Within ML-r2SCAN meta-GGA, CaCo4Si6 (space group I-42m) is found to have a universal anisotropy factor A_U of 0.49.